Surrogate-model predictions

With surrogate r2SCAN+rVV10, we obtain for the HoTl(110)/Si(110) interface (remark: this method failed a lab check: work of separation) a separation work of 2.56 J/m2.
With surrogate r2SCAN+rVV10, we obtain for Ir(001) bonded to Ta-terminated TaB₂(0001) (aluminium diboride type) (remark: this method has passed no lab check, and failed one on pairs that react) an ideal work of separation (W_sep) of 7.18 J/m2.
Calculations on the Cs₂HgO₂(001)/Mg₂NF(001) interface with surrogate r2SCAN+rVV10 yield a separation work of 0.75 J/m2.
Calculations on Fm-3m Pt(100) on Fd-3m Ti2C(100) with surrogate r2SCAN+rVV10 yield a separation work of 4.98 J/m2.
Calculations on the Ir₂Si(100)/La₂O₂S(011̄1) interface with surrogate r2SCAN+rVV10 (remark: this method failed a lab check: work of separation) yield a separation work of 1.94 J/m2.
With surrogate r2SCAN+rVV10, we obtain for Pnma IrGe(001) on F-43m ZnSe(110) (remark: this method failed a lab check: work of separation) a separation work of 0.87 J/m2.
Calculations on the LaRu₂(111)/Cd(101̄0) interface with surrogate r2SCAN+rVV10 yield a separation work of 2.27 J/m2.
Calculations on the Bi₂Ru₂O₇(111)/Mo₃Ga(111) interface with surrogate r2SCAN+rVV10 yield a separation work of 3.37 J/m2.
Calculations on the LaInO₃(100)/GaAs(110) interface with surrogate r2SCAN+rVV10 yield a separation work of 1.31 J/m2.
Calculations on the Tl(0001)/PtSn(101̄0) interface with surrogate r2SCAN+rVV10 yield a separation work of 1.3 J/m2.
With surrogate r2SCAN+rVV10, we obtain for the Ni₃Si(110)/Be(101̄0) interface a separation work of 5.45 J/m2.
Calculations on I-42d AgGaS2(101) on Fm-3m Li2Se(110) with surrogate r2SCAN+rVV10 yield a separation work of 0.85 J/m2.